Output of a DFT surrogate.

[an ML model of the study of adsorption in HSE06+D4 (starting from r2SCAN's structures)] TiHfN2(10-14) surface in #166: energy change on sulfur adsorption using the HSE06 hybrid functional with Grimme's D4 dispersion = -1.60 eV
[an ML model of the study of adsorption in HSE06 (starting from r2SCAN+rVV10's structures)] Zn5La6(001) surface in #139: adsorption energy E_ads of H at the HSE06 level = -0.68 eV
[ML-RPBE] WTiO4(011) surface in #4: hydrogen adsorption energy calculated with the RPBE functional = -0.30 eV
[ML-RPBE] BaPtO3 in Pnma, (100) surface: ΔE_ads(CO) at the RPBE level = -0.82 eV
[ML-RPBE] InSc2B3(0001) surface in #164: hydrogen adsorption energy calculated with the RPBE functional = 0.12 eV
[an ML model of the study of adsorption in HSE06 (starting from r2SCAN's structures)] USiNi5B2(01-12) surface in #156: E_ads of CO (HSE06) = -1.83 eV
[an ML model of the study of adsorption in HSE06 (starting from r2SCAN's structures)] Y2V2N3 in C2/m, (31-1) surface: E_ads of NH3 (HSE06) = -0.99 eV
[an ML model of the study of adsorption in HSE06+D4 (starting from r2SCAN's structures)] RbVIn4As5 in P-3m1, (0001) surface: energy change on hydrogen adsorption using the HSE06 hybrid functional with Grimme's D4 dispersion = 0.28 eV
[ML-RPBE] Ca5Cu4 in P21/c, (101) surface: ΔE_ads(H2O) at the RPBE level = -0.59 eV
[ML-RPBE] ZnAgPt4(001) surface in #8: ΔE_ads(CH3) at the RPBE level = 0.86 eV
[ML-RPBE] SnV3C(100) surface in #221: chlorine adsorption energy calculated with the RPBE functional = -1.88 eV
[ML-RPBE] BaAl4O7 in C2/c, (100) surface: ΔE_ads(OH) at the RPBE level = 1.55 eV